{"formula": "BaCu5P3", "sg": "P4_2/mmc", "xc": "ML-HSE06", "predicted energy band gap [eV]": 0.00}
{"formula": "Li2MoF6", "sg": "P-3m1", "xc": "ML-HSE06", "predicted energy band gap [eV]": 2.18}
{"formula": "Y3GaGe3", "sg": "Cmcm", "xc": "ML-HSE06", "predicted energy band gap [eV]": 0.00}
{"formula": "Li3AlO3", "sg": "Cm", "xc": "ML-HSE06", "predicted energy band gap [eV]": 6.29}
{"formula": "CaCuTc2O6", "sg": "P63/mmc", "xc": "ML-HSE06", "predicted energy band gap [eV]": 1.80}
{"formula": "MgAgF4", "sg": "I-4", "xc": "ML-HSEsol", "predicted energy band gap [eV]": 3.01}
{"formula": "K3GeTe3", "sg": "C2/c", "xc": "ML-HSE06", "predicted energy band gap [eV]": 1.98}
{"formula": "Y4Te2SeS4", "sg": "C2/m", "xc": "ML-DD-r²SCANH with spin-orbit coupling", "predicted energy band gap [eV]": 2.48}